- amorphous Pr0.6Al0.4O1.5 on GaN: ML-r²SCAN with hybrid band edges (remark: a learned potential made the glass; this method failed a lab check; 4f levels left out) ΔEc (insulator relative to the semiconductor) 1.9 eV
- 4H-SiC channel with an amorphous Zn0.8Ti0.2O1.2 dielectric: ML-r²SCAN with hybrid band edges (remark: a learned potential made the glass; this method failed a lab check) ΔEc (insulator relative to the semiconductor) -1.1 eV